Estimates from a network trained on simulations for known or invented materials.

Q: What does ML-r2SCAN give for Cr3NbS8 (R-3m)?
A: The N(E$_{F}$) is 0.503 per eV per atom.

Q: What does ML-r2SCAN give for Ba$_{9}$CoTe$_{6}$Pt$_{8}$ (I4/mmm)?
A: The N(E$_{F}$) is 0.185 per eV per atom.

Q: What does ML-r2SCAN give for Th$_{3}$Zn$_{4}$AsRh$_{6}$ (P6$_{3}$/mmc)?
A: The N(E$_{F}$) is 0.440 per eV per atom.

Task: estimate the ML-r²SCAN+rVV10 result for Ba$_{2}$Ra$_{6}$Hf$_{4}$Se$_{3}$O$_{9}$ (R-3m).
Answer: N(E$_{F}$) 0.203 per eV per atom

Q: What does ML-r2SCAN give for Ca$_{3}$LaTi$_{16}$Ir$_{5}$Ru$_{15}$ (P4/mmm)?
A: The N(E$_{F}$) is 0.312 per eV per atom.

Q: What does ML-r2SCAN give for PdCu$_{2}$Ga$_{4}$ (R-3m)?
A: The N(E$_{F}$) is 0.329 per eV per atom.

Task: estimate the ML-r2SCAN result for Mg$_{4}$InSnRh$_{6}$ (C2).
Answer: N(E$_{F}$) 0.278 per eV per atom

Q: What does ML-r2SCAN give for RhCu$_{6}$Au (P4/mmm)?
A: The N(E$_{F}$) is 0.437 per eV per atom.

Task: estimate the ML-r2SCAN result for Ca$_{3}$NbAg$_{3}$ (C2/m).
Answer: N(E$_{F}$) 0.616 per eV per atom

Q: What does ML-r2SCAN give for La$_{4}$Al$_{2}$In$_{3}$Sn$_{3}$Rh$_{8}$ (P1)?
A: The N(E$_{F}$) is 0.521 per eV per atom.

Task: estimate the ML-r2SCAN result for Pt$_{9}$Zn$_{2}$Zr (P4/mmm).
Answer: N(E$_{F}$) 0.76 per eV per atom

Q: What does ML-r2SCAN give for Sc3YAl8 (R3m)?
A: The N(E$_{F}$) is 0.578 per eV per atom.

Task: estimate the ML-r2SCAN result for MnZn12Al6 (R-3).
Answer: N(E$_{F}$) 0.293 per eV per atom

Q: What does ML-r2SCAN give for Ca2Ni4PdSi3 (P-4m2)?
A: The N(E$_{F}$) is 0.636 per eV per atom.

Task: estimate the ML-r2SCAN result for Sr2Rh4SiAs3 (P-4m2).
Answer: N(E$_{F}$) 0.494 per eV per atom

Task: estimate the ML-r2SCAN result for Sc$_{2}$HfCuSe$_{4}$ (Amm2).
Answer: N(E$_{F}$) 0.388 per eV per atom

Q: What does ML-r2SCAN give for Ti$_{2}$RhB$_{2}$ (P4/mbm)?
A: The N(E$_{F}$) is 0.487 per eV per atom.

Task: estimate the ML-r²SCAN+rVV10 result for Eu$_{6}$Ta$_{3}$Tl$_{4}$Te$_{9}$Pt$_{3}$ (P2$_{1}$/m).
Answer: N(E$_{F}$) 0.356 per eV per atom

Task: estimate the ML-r2SCAN result for Y$_{3}$Pd$_{3}$InAl$_{2}$ (Amm2).
Answer: N(E$_{F}$) 0.698 per eV per atom

Q: What does ML-r²SCAN+rVV10 give for Y$_{4}$GaTe$_{2}$S (P2/m)?
A: The N(E$_{F}$) is 0.370 per eV per atom.

Task: estimate the ML-r2SCAN result for Zr$_{5}$InSn$_{3}$ (P6$_{3}$/mcm).
Answer: N(E$_{F}$) 0.626 per eV per atom

Q: What does ML-r2SCAN give for CaAg2Ga6 (P4/mmm)?
A: The N(E$_{F}$) is 0.318 per eV per atom.

Task: estimate the ML-r²SCAN+rVV10 result for Sc5HfRu6 (C2/m).
Answer: N(E$_{F}$) 0.606 per eV per atom

Task: estimate the ML-r2SCAN result for SrAg2Ge3 (Cmcm).
Answer: N(E$_{F}$) 0.304 per eV per atom

Q: What does ML-r2SCAN give for Sc6CrBi2 (P-62m)?
A: The N(E$_{F}$) is 0.332 per eV per atom.

Q: What does ML-r2SCAN give for CaTa$_{2}$Ir$_{2}$ (I4/mmm)?
A: The N(E$_{F}$) is 0.517 per eV per atom.

Task: estimate the ML-r²SCAN+rVV10 result for RbNbSe$_{2}$ (P2$_{1}$/m).
Answer: N(E$_{F}$) 0.288 per eV per atom

Task: estimate the ML-r2SCAN result for ZrNb$_{3}$ (Fm-3m).
Answer: N(E$_{F}$) 1.49 per eV per atom

Q: What does ML-r2SCAN give for WIr6Pt (Fd-3m)?
A: The N(E$_{F}$) is 0.75 per eV per atom.

Q: What does ML-r2SCAN give for Co$_{3}$GaIn$_{2}$ (P6/mmm)?
A: The N(E$_{F}$) is 0.447 per eV per atom.

Q: What does ML-r2SCAN give for Hf$_{9}$Al$_{4}$Si$_{3}$Sb$_{4}$ (P-62m)?
A: The N(E$_{F}$) is 0.350 per eV per atom.

Task: estimate the ML-r2SCAN result for Y$_{5}$RuAl$_{2}$ (Pbam).
Answer: N(E$_{F}$) 0.703 per eV per atom